monoclinic Y2Zr3UP2Ru2C5 (C2/m) | ML-r2SCAN | ωp 1.93 eV